Estimates, from a fitted model

For each compound: ML-estimated bulk modulus [GPa]; ML-estimated volume per atom [Å³]; ML-estimated melting point T_m [K]; ML-estimated Debye temperature θ_D [K]; ML-estimated total thermal conductivity [W/m·K]
CaCrS4 (I41/amd): 49.0, 21.6, 1214, 310, 2.60
MnHoTe₃: 42.6, 28.4, 1391, 185, 0.96
P₂CS: 14.0, 20.6, 566, 223, 9.5
EuTeO₄: 107, 13.60, 1528, 349, 3.24
BaLi0.96Na0.04F3: 74, 12.87, 1207, 402, 2.91
Ta0.93Zr0.07: 191, 18.45, 2987, 258, 33.5
Hf2Co: 115, 18.01, 1540, 210, 9.0
NiBrF (P4/nmm): 34.7, 17.58, 1117, 241, 4.38
Sr2BiInCl6: 26.5, 29.5, 802, 173, 0.55
FeNi₄Dy: 148, 13.81, 1554, 353, 23.7
Ce₀.₀₃₈₆NbC₀.₉₂₅₄: 276, 11.60, 3378, 712, 36.9
Al₁₂Ca (Fm3̄m): 70, 18.36, 970, 431, 57
dysprosium ruthenate: 199, 11.89, 2031, 468, 3.86
Mg₃Ga₀.₁₄₉₂In₁.₃₄₃₂Bi₀.₄₉₇₅Te₀.₀₁: 44.5, 24.4, 801, 233, 12.6
Ga₂VO₄: 178, 10.47, 1844, 530, 5.4
CaMnO₂: 126, 12.30, 2085, 548, 5.3
SrNa₂O₂: 66, 15.19, 1689, 462, 6.5
Cu₈Mn: 130, 12.23, 1182, 327, 74
Pd₃Bi₂Ag₂Se₁₀: 55, 23.2, 881, 165, 0.65
ReCl₂: 29.7, 22.4, 826, 171, 5.7
V₅Nb₂S₆: 133, 14.78, 1927, 452, 6.2
Ta0.1818Nb0.7272B2: 294, 8.90, 3204, 781, 73
KInSi₂O₆: 86, 12.94, 1764, 505, 4.11
Zn₃Sc₃Rb: 41.5, 24.4, 1090, 248, 9.3
Mo₃GdP₇: 162, 15.99, 1788, 505, 7.1
antimonyl iodide: 25.8, 25.4, 747, 157, 1.51
Cs(FeAs3)4: 102, 18.28, 1259, 365, 3.13
K2B8Ni2TiO17: 90, 11.08, 1383, 580, 3.02
Ag1.6Ca0.4O: 81, 15.58, 1273, 211, 3.13
Zr₂Er₂O₇: 171, 12.96, 2521, 515, 1.89
Ni₀.₉₄Co₀.₀₆: 191, 10.91, 1648, 470, 122
Ba₂PH: 27.8, 29.9, 1365, 206, 1.60